Values estimated by a neural network for possibly hypothetical materials:

[ML-DFT (r2SCAN)] Cu₉VNb₃Ta₃O₃₂ (P-1, No. 2), at 300 kelvin: monoisotopic lattice thermal conductivity = 3.8 W/(m K)
[ML-r2SCAN+rVV10] GaNiTlSe₃ (P2₁/m, No. 11): ΔE_f = -0.49 eV/atom
[ML-DFT (r2SCAN)] SnOs₂LaGe (I4mm, No. 107): ΔE_f = -0.32 eV/atom
[ML-r2SCAN+rVV10 with HSE06 band edges] SnO(001) covered by Os(0001): Schottky barrier Φ_n = -0.11 eV
[ML-r2SCAN+rVV10, quasi-harmonic to first order] Cu₂ZnSiMn₄ (I-42m, No. 121): mean linear thermal expansion coefficient at 300 K from r2SCAN = 14.4 ppm/°C
[ML-r2SCAN with HSE06 band edges] CaFe2O4-type strontium scandate, scandium interstitial (Scᵢ), at the allowed chemical potentials that minimize its formation energy (remark: further charges may be stable): defect formation enthalpy with the Fermi energy at midgap = 1.42 eV
[ML-r2SCAN+rVV10] amorphous Bi59Fe41 oxide (remark: a learned potential made the glass): density ρ = 7.65 g/cm³
[ML-HSE06, on the structure from r2SCAN+U] Ta₂TiFeO₈ (C2/m, No. 12): ε_∞ = 5.08